Output of a DFT surrogate for real and hypothetical materials

AlSiTaOx glass (Al:Si:Ta = 74:22:4) / ML-DFT-r2SCAN (remark: a learned potential made the glass) / formation energy E_f -3.06 eV/atom
Ge–Se glass (13 at.% Ge and 87 at.% Se) / ML-r2SCAN+D3 (remark: a learned potential made the glass) / formation energy E_f -0.02 eV/atom
Sc-Al-La-O-N glass (cation ratio Sc:Al:La = 43:39:18, N/(N+O) = 0.39) / ML-DFT-r2SCAN (remark: a learned potential made the glass) / formation energy E_f -2.59 eV/atom
amorphous Sr58Sb42 oxynitride with 28% N / ML-DFT-r2SCAN (remark: a learned potential made the glass) / formation energy E_f -1.98 eV/atom
amorphous As36Ge6Te58 / ML-r2SCAN+D3 (remark: a learned potential made the glass) / formation energy E_f 0.11 eV/atom
amorphous Ta37La35Al28 oxide / ML-DFT-r2SCAN (remark: a learned potential made the glass) / formation energy E_f -3.30 eV/atom
SiTaAlOx glass (Si:Ta:Al = 59:21:20) / ML-DFT-r2SCAN (remark: a learned potential made the glass) / formation energy E_f -2.94 eV/atom
Sn–As glass (28 at.% Sn and 72 at.% As) / ML-r2SCAN+D3 (remark: a learned potential made the glass) / formation energy E_f -0.16 eV/atom
SiTiMgOx glass (Si:Ti:Mg = 86:9:5) / ML-DFT-r2SCAN (remark: a learned potential made the glass) / formation energy E_f -2.93 eV/atom
Al–As–Se glass (7 at.% Al, 33 at.% As and 60 at.% Se) / ML-r2SCAN+D3 (remark: a learned potential made the glass) / formation energy E_f -0.14 eV/atom
amorphous Si73Y21Ti6 oxynitride with 38% N / ML-DFT-r2SCAN (remark: a learned potential made the glass) / formation energy E_f -2.34 eV/atom
amorphous Mg66Si23Al6Ti5 oxide / ML-DFT-r2SCAN (remark: a learned potential made the glass) / formation energy E_f -2.93 eV/atom